Surrogate-model predictions for materials that may not exist

1. tetragonal InGaP2(112) [zincblende (110)] with a tetragonal SnO2(110) overlayer: ML-r2SCAN+rVV10 with HSE06 band edges VBO (SnO2 − InGaP2) -2.55 eV
2. hexagonal MoSe2(0001) with a tetragonal Ca2ZnN2(001) overlayer, coincidence cell 2: ML-r2SCAN+rVV10 with HSE06 band edges VBO (Ca2ZnN2 − MoSe2) 0.77 eV
3. CsCl-type TlCl(110) with a perovskite YCrO3(110) overlayer, coincidence cell 2: ML-r2SCAN+rVV10 with HSE06 band edges VBO (YCrO3 − TlCl) -0.16 eV
4. cubic SrF2(111) with a tetragonal PbClF(001) overlayer: ML-r2SCAN+rVV10 with HSE06 band edges VBO (PbClF − SrF2) 1.91 eV
5. rhombohedral NaTmS2(0001) with a rock-salt TmN(100) overlayer: ML-r2SCAN+rVV10 with HSE06 band edges (remark: 4f levels left out) VBO (TmN − NaTmS2) 0.98 eV
6. Fm-3m Na2Te(110) on Pbca PdS2(001): ML-r2SCAN+rVV10 with HSE06 band edges VBO (Na2Te − PdS2) -0.29 eV
7. rhombohedral Bi2GeTe4(0001) with a cubic CsAu(110) overlayer: ML-r2SCAN+rVV10 with HSE06 band edges VBO (CsAu − Bi2GeTe4) 0.74 eV
8. cubic Ge(100) with a X1-La2SiO5(010) overlayer: ML-r2SCAN+rVV10 with HSE06 band edges VBO (La2SiO5 − Ge) -3.71 eV
9. F-43m TiCoSb(110) on Fm-3m TmN(100): ML-r2SCAN+rVV10 with HSE06 band edges (remark: 4f levels left out) VBO (TiCoSb − TmN) 0.32 eV
10. cubic TlBr(110) with a trigonal SrMg2Sb2(10-11) overlayer: ML-r2SCAN+rVV10 with HSE06 band edges VBO (SrMg2Sb2 − TlBr) 1.79 eV
11. Pm-3m RbMnF3(100) on F-43m YNiBi(100): ML-r2SCAN+rVV10 with HSE06 band edges VBO (RbMnF3 − YNiBi) -3.89 eV
12. P4/nmm BiOBr(001) on I-42m Ag2ZnSnS4(001): ML-r2SCAN+rVV10 with HSE06 band edges VBO (BiOBr − Ag2ZnSnS4) -2.52 eV
13. F-43m CdTe(110) on Pm-3m PbTiO3(110): ML-r2SCAN+rVV10 with HSE06 band edges VBO (CdTe − PbTiO3) 1.38 eV
14. tetragonal SnO2(100) with a rhombohedral BaNiF6(11-20) overlayer: ML-r2SCAN+rVV10 with HSE06 band edges VBO (BaNiF6 − SnO2) -2.03 eV
15. cubic Li2Se(110) with a rhombohedral GaF3(10-14) overlayer: ML-r2SCAN+rVV10 with HSE06 band edges VBO (GaF3 − Li2Se) -5.41 eV
16. orthorhombic Sn2S3(001) with an orthorhombic antiperovskite Sr3SiO(010) overlayer: ML-r2SCAN+rVV10 with HSE06 band edges VBO (Sr3SiO − Sn2S3) 0.89 eV
17. triclinic Bi4O7(010) with a rhombohedral CdCl2(0001) overlayer: ML-r2SCAN+rVV10 with HSE06 band edges VBO (CdCl2 − Bi4O7) -3.64 eV
18. cubic Si(100) with a cubic PbSe(110) overlayer: ML-r2SCAN+rVV10 with HSE06 band edges VBO (PbSe − Si) 0.04 eV
19. cubic Ge(100) with a tetragonal Sm2O2Te(102) overlayer: ML-r2SCAN+rVV10 with HSE06 band edges (remark: 4f levels left out) VBO (Sm2O2Te − Ge) -1.10 eV
20. tetragonal SrTiN2(001) with a cubic Rb2O(111) overlayer: ML-r2SCAN+rVV10 with HSE06 band edges VBO (Rb2O − SrTiN2) -0.63 eV
21. P-3m1 CaCd2As2(0001) on P3121 GeO2(01-11), fit 2: ML-r2SCAN+rVV10 with HSE06 band edges VBO (CaCd2As2 − GeO2) 3.68 eV
22. rhombohedral LaCuO2(01-12) with a cubic CoO(100) overlayer, coincidence cell 2: ML-r2SCAN+rVV10 with HSE06 band edges VBO (CoO − LaCuO2) 0.64 eV
23. P63/mmc K3P(10-10) on R-3m Ca2AsI(10-14): ML-r2SCAN+rVV10 with HSE06 band edges VBO (K3P − Ca2AsI) 0.55 eV
24. orthorhombic Bi2GeO5(100) with a cubic SrSe(100) overlayer: ML-r2SCAN+rVV10 with HSE06 band edges VBO (SrSe − Bi2GeO5) 1.86 eV
25. Ibam SiSe2(010) on Pnma ScAlO3(001): ML-r2SCAN+rVV10 with HSE06 band edges VBO (SiSe2 − ScAlO3) 0.85 eV
26. tetragonal CdSnAs2(110) with a rhombohedral NiBr2(0001) overlayer, coincidence cell 2: ML-r2SCAN+rVV10 with HSE06 band edges VBO (NiBr2 − CdSnAs2) -2.02 eV
27. matlockite-type PbBrF(001) with a rock-salt NaI(110) overlayer: ML-r2SCAN+rVV10 with HSE06 band edges VBO (NaI − PbBrF) 1.22 eV
28. orthorhombic Si2CN4(100) with an orthorhombic GeS(100) overlayer: ML-r2SCAN+rVV10 with HSE06 band edges VBO (GeS − Si2CN4) 1.72 eV
29. BiGaAs2(100) (P-4m2) [zincblende (110)] with a cubic CaTe(100) overlayer: ML-r2SCAN+rVV10 with HSE06 band edges VBO (CaTe − BiGaAs2) -0.57 eV
30. cubic In2O3(110) with a cubic RbBr(100) overlayer: ML-r2SCAN+rVV10 with HSE06 band edges VBO (RbBr − In2O3) -0.46 eV
31. kesterite Cu2ZnGeTe4(001) with a zinc-blende AlSb(110) overlayer: ML-r2SCAN+rVV10 with HSE06 band edges VBO (AlSb − Cu2ZnGeTe4) -0.17 eV
32. P4/nmm PrOBr(001) on Fd-3m Ge(100), fit 4: ML-r2SCAN+rVV10 with HSE06 band edges (remark: 4f levels left out) VBO (PrOBr − Ge) -3.17 eV